A fitted model's guesses for materials that may not exist (not first-principles results):

formula & method & valence offset (film less substrate) [eV] \\
\hline
Fm-3m Xe(111) on I4/mmm Bi2O2Se(103) & ML-r2SCAN+rVV10 with HSE06 band edges & -2.64 \\
tetragonal BaMoO$_{4}$(001)/rock-salt MgO(100) heterojunction & ML-r2SCAN+rVV10 with HSE06 band edges & -1.73 \\
tetragonal SrO$_{2}$(001)/hexagonal ZnO(11-20) heterojunction & ML-r2SCAN+rVV10 with HSE06 band edges & 0.04 \\
hexagonal MoS$_{2}$(0001)/tetragonal Ga$_{2}$Te$_{5}$(121) heterojunction & ML-r2SCAN+rVV10 with HSE06 band edges & -0.07 \\
Pmc21 AlInN2(010) [wurtzite (10-10)] on Pnma SrCO3(101) & ML-r2SCAN+rVV10 with HSE06 band edges & 1.96 \\
orthorhombic Sr$_{2}$Nb$_{2}$O$_{7}$(010)/cubic ScF$_{3}$(110) heterojunction & ML-r2SCAN+rVV10 with HSE06 band edges & 2.47 \\
tetragonal Ca$_{4}$As$_{2}$O(001)/cubic ZrO$_{2}$(110) heterojunction & ML-r2SCAN+rVV10 with HSE06 band edges & 3.36 \\
cubic CaF$_{2}$(110)/orthorhombic MgB$_{4}$(101) heterojunction & ML-r2SCAN+rVV10 with HSE06 band edges & -6.86 \\
P63mc InN(11-20) on Cmc21 V2Se3(110) & ML-r2SCAN+rVV10 with HSE06 band edges & -0.63 \\
tetragonal SrO$_{2}$(001)/trigonal CaZn$_{2}$As$_{2}$(0001) heterojunction & ML-r2SCAN+rVV10 with HSE06 band edges & -2.44 \\
cubic YN(100)/rhombohedral Al$_{2}$O$_{3}$(0001) heterojunction & ML-r2SCAN+rVV10 with HSE06 band edges & 3.68 \\
tetragonal Rb$_{2}$HgO$_{2}$(001)/orthorhombic Zn$_{2}$SiO$_{4}$(101) heterojunction & ML-r2SCAN+rVV10 with HSE06 band edges & 1.11 \\
cubic BaF$_{2}$(111)/hexagonal LaSeF(10-12) heterojunction & ML-r2SCAN+rVV10 with HSE06 band edges & -4.48 \\
delafossite CuCrO$_{2}$(1-102)/rhombohedral Al$_{2}$O$_{3}$(0001) heterojunction & ML-r2SCAN+rVV10 with HSE06 band edges & 1.98 \\
cubic KBr(110)/palmierite-type Sr$_{3}$V$_{2}$O$_{8}$(0001) heterojunction & ML-r2SCAN+rVV10 with HSE06 band edges & 0.28 \\
rhombohedral NaYS$_{2}$(10-14)/brownmillerite Ba$_{2}$In$_{2}$O$_{5}$(100) heterojunction & ML-r2SCAN+rVV10 with HSE06 band edges & -0.64 \\